| Crystal | Space group | System | Theory | Result |
|---|---|---|---|---|
| Al15FeCd8O32 | C2/m, No. 12 | - | ML-r²SCAN+U | B0 187 GPa |
| InClF2 | P42/mnm, No. 136 | - | ML-r²SCAN | B0 51 GPa |
| CaSi(AsO4)2 | C2/m | (11-2) surface, from the bulk band edges | ML-r²SCAN | ionization energy 8.2 eV |
| Ta2FePtGe2 | I-42d | - | ML-r²SCAN | static dielectric constant 30 |